Machine-learning estimates, not calculations

1. monoclinic HfO2, first-neighbour pair formed by La at a site normally held by Hf and one N atom in an interstitial position: ML-HSE06 (remark: shallow levels aren't counted) +1/0 thermodynamic level (from VBM) 2.13 eV
2. β-Ga2O3, C on Ga's site next to Si on O's site: ML-HSE06 (remark: shallow levels aren't counted) position of the +5/+3 level above the VBM 1.8 eV
3. InGaZnO4 (P2/m), complex of bromine replacing an oxygen atom and a gallium vacancy, an ordered alloy: surrogate HSE06 (remark: shallow levels aren't counted) 0/-2 charge-state transition energy above the VBM 1.98 eV
4. zircon, ZrSiO4, Ag_Zr-Ti_Si complex: ML-estimated HSE06 (remark: shallow levels aren't counted) 0/-1 thermodynamic level (from VBM) 0.75 eV
5. beta-Si3N4, O interstitial with a single Si interstitial as its nearest neighbour: ML-HSE06 (remark: shallow levels aren't counted) transition level for -2/-4 relative to the VBM 5.47 eV
6. 4H-SiC, complex of Y in place of one Si atom and a F_i interstitial: surrogate HSE06 (remark: shallow levels aren't counted) transition level above valence band (+1/0) 0.56 eV
7. Hf0.5Zr0.5O2 in hafnia's polar orthorhombic form, with Hf and Zr in alternate (001) planes, Be_Hf substitutional defect directly beside N substituting for O: ML-HSE06 (remark: shallow levels aren't counted) thermodynamic charge transition level (+5/+3) from the valence band 1 eV
8. C-type Y2O3, extra, interstitial Li atom beside a Si_Y substitution: ML-predicted HSE06 (remark: shallow levels aren't counted) 0/-1 level, VBM-referenced 4.98 eV
9. cubic BAs (F-43m), empty B lattice site immediately neighbouring Mo at a site normally held by B: estimated HSE06 (remark: shallow levels aren't counted) transition level for -1/-2 relative to the VBM 1.61 eV
10. zincite (ZnO), interstitial C next to interstitial N: ML-HSE06 (remark: shallow levels aren't counted) energy of the +1/0 transition above the valence band top 2.27 eV
11. silicon, Zn_Si substitution next to a N interstitial: ML-HSE06 (remark: shallow levels aren't counted) ε(+1/0) referenced to the valence band edge 0.28 eV
12. bixbyite Sc2O3, nearest-neighbour configuration of Mg on the Sc sublattice and the Sc monovacancy: surrogate HSE06 (remark: shallow levels aren't counted) energy of the -1/-2 transition above the valence band top 1.99 eV
13. wurtzite AlN, substitutional Cd on the Al site next to a single Li atom replacing Al: ML-HSE06 (remark: shallow levels aren't counted) location of ε(+1/0) above the valence band edge 0.39 eV
14. hexagonal La2O3, Sn_La-Cl_i complex: estimated HSE06 (remark: shallow levels aren't counted) E(+4/+2) − E_VBM 0.31 eV